Output of a DFT surrogate for materials that may not exist.

crystal & symmetry & system & method & result \\
\hline
YCu$_4$Sr$_5$ & P4/mmm & - & ML-r2SCAN meta-GGA & total solar absorptance of an opaque surface 39.9 % \\
Al$_2$BaSe$_4$ & Pnma & for T = 300 K & ML-r2SCAN meta-GGA & lattice thermal conductivity along the c axis 1.77 W/mK \\
Cu$_5$NbAs & P4/mmm & - & ML-r2SCAN meta-GGA & ρ$_{0λ}$ along the best axis 12.8 ×10⁻¹⁶ Ω m² \\
Co$_9$HfMg$_2$ & R$\bar{3}$m & - & ML-r2SCAN meta-GGA & atomization energy per atom 4.38 eV atom⁻¹ \\
zinc chloride (010) on top of niobium pentoxide (100) & - & - & ML-r2SCAN+rVV10 with HSE06 band edges & CBO (ZnCl$_2$ − Nb$_2$O$_5$) 2.06 eV \\
ordered Hg$_{0.5}$Cd$_{0.5}$S & P$\bar{4}$m2 & - & ML-r2SCAN shifted to the HSE06 gap+SOC & optical absorption edge at 10 μm⁻¹ (direct transitions only) 2.39 eV \\
Sn$_2$WZnLa & I$\bar{4}$m2 & - & ML-r2SCAN meta-GGA & imaginary part of the interband dielectric function at 1 eV 23.0 \\
TaTeO5 & C2/c & - & ML-r2SCAN+U shifted to the HSE06 gap & optical absorption edge at 10 μm⁻¹ (direct transitions only) 2.37 eV \\